Compound  Symmetry  Functional  Intraband plasma frequency [eV]
scandium rhenium carbide Sc3ReC4  Immm  ML-r2SCAN meta-GGA  3.22
SrFe6AsP3  Pmmn  ML-r2SCAN meta-GGA  1.65
intermetallic La3Li7Ga2  I4/mmm  ML-r2SCAN meta-GGA  2.58
intermetallic SmCu4Au  I4_1/acd  ML-r2SCAN meta-GGA  4.11
ytterbium rhodium silicide YbRh2Si2  I4/mmm  ML-r2SCAN meta-GGA  3.47
Y6Th2MnCo3  Pm  ML-r2SCAN meta-GGA  1.60
intermetallic SrPdGa2  Cmcm  ML-r2SCAN meta-GGA  4.74
intermetallic In4Sn3  P2_1/m  ML-r2SCAN meta-GGA  7.07
ordered LaGa0.5In3.5  P-4m2  ML-r2SCAN meta-GGA  3.90
Co16Fe21Ni21ScZn4  P-4  ML-r2SCAN meta-GGA  4.73
Nb18RhC4N6  Amm2  ML-r2SCAN meta-GGA  2.90
YLa3Cu4  P3m1  ML-r2SCAN meta-GGA  2.91
lanthanum platinum gallium silicide LaPtGaSi  Cmcm  ML-r2SCAN meta-GGA  4.53
intermetallic HfIrPdAl  F-43m  ML-r2SCAN meta-GGA  4.78
Hf2GeSi  P21/m  ML-r2SCAN meta-GGA  2.93
BaCu3O3  R-3  ML-r2SCAN meta-GGA  1.26
hafnium scandium carbide Hf4ScC2  Cmcm  ML-r2SCAN meta-GGA  3.03
yttrium magnesium zinc nitride Y9Mg2ZnN3  P1  ML-r2SCAN meta-GGA  1.31
PSSn2  R-3m  ML-r2SCAN+rVV10  5.90
intermetallic LiTiZn2  Fm-3m  ML-r2SCAN meta-GGA  4.34
Al4AuGa4Tc2V3  Pmm2  ML-r2SCAN meta-GGA  1.76
Y6SnAs2Se3  C2/m  ML-r2SCAN meta-GGA  3.78
B2BaPPt8  P6/mmm  ML-r2SCAN meta-GGA  3.98
hafnium germanide HfGe  Cmcm  ML-r2SCAN meta-GGA  3.69